Surrogate-model predictions for materials that may not exist (not first-principles results).

Li<sub>7</sub>NbO<sub>6</sub> in #146, 300 K by ML-DFT-r2SCAN → k<sub>L</sub> (no isotope scattering) 4 W/(m·K)
Ca<sub>2</sub>O<sub>12</sub>Ra<sub>3</sub>SrW<sub>2</sub> in #1, 300 K by ML-DFT-r2SCAN → k<sub>L</sub> (no isotope scattering) 1.1 W/(m·K)